ML estimates for real and hypothetical materials.

* Sm₃MnGaS₇ (101̄2) surface (P6₃, #173), from the bulk band edges: ML-HSE (remark: 4f levels left out) E_vac − E_VBM 5.39 eV
* Sr₂Al(SeO₄)₂·6H₂O (111̄) surface (P2₁/c, #14), from the bulk band edges: ML-r²SCAN E_vac − E_VBM 6.34 eV
* NaV(SO₄)₂ (100) surface (C2/m, #12), from the bulk band edges: ML-HSE E_vac − E_VBM 8.81 eV
* Ba₂Si₂Te (111) surface (Fd3̄m, #227), from the bulk band edges: ML-r²SCAN E_vac − E_VBM 3.57 eV
* Na3LiSi4 (Pnma), (100) surface, from the bulk band edges: ML-HSE E_vac − E_VBM 3.40 eV
* Bi8ReAs7S24 (P1), (1-10) surface, from the bulk band edges: ML-r²SCAN+rVV10 E_vac − E_VBM 5.17 eV
* C₁₈H₂₀Cu₂Br₂Te₂O₄S₂ (11̄1) surface (P1̄, #2), from the bulk band edges: ML-HSE E_vac − E_VBM 5.31 eV
* Pr₃GaO₆ (010) surface (Cmc2₁, #36), from the bulk band edges: ML-HSE (remark: 4f levels left out) E_vac − E_VBM 7.03 eV
* CaSe2 (C2/c), (20-1) surface, from the bulk band edges: ML-HSE E_vac − E_VBM 5.24 eV
* CsK₂YNb₂O₈ (12̄0) surface (P3̄, #147), from the bulk band edges: ML-HSE E_vac − E_VBM 7.04 eV
* Te₆O₁₁Cl₂ (151) surface (Cmcm, #63), from the bulk band edges: ML-r²SCAN+rVV10 E_vac − E_VBM 6.59 eV
* AuOF (P21/c), (100) surface, from the bulk band edges: ML-r²SCAN E_vac − E_VBM 8.00 eV
* CuGeO3 (R-3), (01-12) surface, from the bulk band edges: ML-r²SCAN E_vac − E_VBM 6.85 eV
* In2SbTe2 (C2/m), (001) surface, from the bulk band edges: ML-HSE E_vac − E_VBM 5.12 eV
* Rb4Fe2O5 (C2/c), (11-1) surface, from the bulk band edges: ML-HSE E_vac − E_VBM 3.75 eV
* Sr₂HfO₄ (301) surface (I4/mmm, #139), from the bulk band edges: ML-r²SCAN E_vac − E_VBM 5.30 eV